# ML estimates for known or invented materials (not calculations)

formula & symmetry & system & method & lattice thermal conductivity without isotope scattering [W/(m K)] \\
\hline
BiOCl & Pnma & at 300 K & ML-r²SCAN+rVV10 & 2.8 \\